These calculated values have been blurred a little, so none is exact

| Crystal | System | Theory | Binding energy of the pair in charge state +1 [eV] |
|---|---|---|---|
| monoclinic HfO2 | one Zr atom in place of a host Hf atom directly beside a vacant O site | approximate HSE06 | 0.17 |